Estimates, from a fitted model

Na2ZrF2(SeO3)2 has an ML-estimated mean atomic volume of approximately 14.8 Å³.
C2K6O7 (P21/c) shows an ML-estimated formation enthalpy of around -1.98 eV atom⁻¹.